Learned estimates of DFT results for materials that may not exist (not first-principles results)

When ScCo6As4(11-21) (space group P-6m2, no. 187) is calculated with ML-r²SCAN, the workfunction is 4.4 eV.